Estimates, from a fitted model

Columns: ML-estimated coefficient of thermal expansion [10⁻⁶/K]; ML-estimated bulk modulus B [GPa]; ML-estimated formation enthalpy per atom [eV/atom]; ML-estimated shear modulus [GPa]; ML-estimated Young's modulus [gigapascals]
ZrI₂N₂: 19.0 25.0 -0.70 14.1 36.1
Mn0.1Sb0.9O2: 7.6 99 -1.6 61 150
CuGe (I4₁/a, no. 88): 16.6 103 0.00 44.7 120
KTa₀.₅₄Nb₀.₄₆O₃: 7.5 169 -2.9 105 260
I₀.₈Br₀.₂: 55.6 7.7 -0.10 4.78 12.4
PrO₁₃: 26.0 17.8 -0.45 9.9 26.1
SmFe₂CP: 10.1 144 -0.66 84 212
AgZn₂InS₄ (F4̄3m, no. 216): 6.7 63 -0.76 23.4 64
BiCo₃O₆: 10.3 145 -1.3 64 166
CoNb: 9.2 221 -0.18 81 230
LaCuBi2: 16.2 66 -0.64 24.6 67
Al₀.₉In₀.₁As₀.₇₆Sb₀.₂₄: 4.6 68 -0.46 36.6 90
TbCO₃F: 11.5 115 -3.0 47.9 121
Hf₃PbO₈: 5.6 181 -3.1 75 193
Cr2ZnAlC2: 10.7 155 -0.19 103 252
Na₀.₉₄Ti₀.₂₇Ni₀.₇₃O₂: 13.4 124 -1.9 64 161
EuIn₃Si: 17.3 45.3 -0.41 20.4 52
YPb₃I₃Cl₆: 23.8 22.9 -1.4 9.9 25.3
Mo₂Ga₀.₉₄Ir₀.₀₆C: 8.0 214 -0.15 99 256
Zn₀.₄₅Co₀.₅₅O: 11.2 170 -1.5 61 159
CsBaBr₃: 38.5 17.6 -2.4 8.6 21.4
NiB₅H₁₁N₃: 23.0 19.2 -0.37 13.0 32.4
La2Sm2BaO7: 11.1 112 -3.6 56 141
YbSBr: 17.4 27.6 -2.2 16.6 43.0